Machine-learning estimates for materials that may not exist:

Calculations on the N_{Ba} defect in BaLaSi4N7 (P63mc, hexagonal) with ML-HSE06 (remark: further charges may be stable) yield a transition level above valence band (0/-1) of 1.5 eV.